HgZn3Se4 (space group P-43m) by ML-r2SCAN+rVV10 => average electron effective mass 0.096 m₀
Hg3 O10 Se1 W2 (space group P2₁, no. 4) by ML-r2SCAN+rVV10 => average electron effective mass 1.31 m₀
As3 Ca3 Y1 (space group P2₁3, no. 198) by ML-r2SCAN+rVV10 => average electron effective mass 1.88 m₀
Cs4 O7 V2 (space group C2/m, no. 12) by ML-r2SCAN => average electron effective mass 6.1 m₀
C19H14Te3 (space group P-1) by ML-r2SCAN+rVV10 => average electron effective mass 2.39 m₀
C4H12CoN2O6S2 (space group P21/c) by ML-r2SCAN+rVV10 => average electron effective mass 41 m₀
Bi2 Mg1 O4 (space group C222₁, no. 20) by ML-r2SCAN => average electron effective mass 0.61 m₀
GaTa(AsO4)2(SO4) (space group Cc) by ML-r2SCAN => average electron effective mass 3.1 m₀
Au1 F6 Sn1 (space group Pm, no. 6) by ML-r2SCAN+rVV10 => average electron effective mass 14.2 m₀
Rb3AgSi4 (space group Pmmn) by ML-r2SCAN => average electron effective mass 0.57 m₀
ordered Sn₁.₅Ge₀.₅O₃ (space group P4/n, no. 85) by ML-HSE06 with spin-orbit coupling where it matters, over all directions => average electron effective mass 0.64 m₀
ordered K₀.₅Rb₀.₅Na₃WSe₅ (space group P2₁/c, no. 14) by ML-r2SCAN => average electron effective mass 2.36 m₀